ML estimates for real and hypothetical materials (not simulated directly).

When a Ge0.9Si0.1O1.22N0.52/1L MoS2 stack is calculated with ML-r²SCAN with hybrid band edges (remark: a learned potential made the glass; this method failed a lab check), the electron barrier is 0.72 eV.

When a Ho0.7Ti0.3O1.2N0.3/GaN stack is calculated with ML-r²SCAN with hybrid band edges (remark: a learned potential made the glass; this method failed a lab check; 4f levels left out), the electron barrier is 1.05 eV.

When an Al0.8Ca0.2O0.85N0.37/Si stack is calculated with ML-r²SCAN with hybrid band edges (remark: a learned potential made the glass; this method failed a lab check), the electron barrier is 1.29 eV.

When a Dy0.5Mg0.5O0.76N0.33/GaN stack is calculated with ML-r²SCAN with hybrid band edges (remark: a learned potential made the glass; this method failed a lab check; 4f levels left out), the electron barrier is 0.58 eV.

When amorphous Mg0.6La0.4O1.2 on GaN is calculated with ML-r²SCAN with hybrid band edges (remark: a learned potential made the glass; this method failed a lab check), the electron barrier is 1.41 eV.

We ran ML-r²SCAN with hybrid band edges on a Ho2O3/Ga2AsSb stack (remark: a learned potential made the glass; this method failed a lab check; 4f levels left out) and found that its electron barrier is 2.15 eV.

We ran ML-r²SCAN with hybrid band edges on amorphous Sr0.7Lu0.3O1.15 on Ge (remark: a learned potential made the glass; this method failed a lab check) and found that its electron barrier is 2.11 eV.

We ran ML-r²SCAN with hybrid band edges on amorphous Mg0.7Ta0.3O1.45 on monolayer WSe2 (remark: a learned potential made the glass; this method failed a lab check) and found that its electron barrier is 2.05 eV.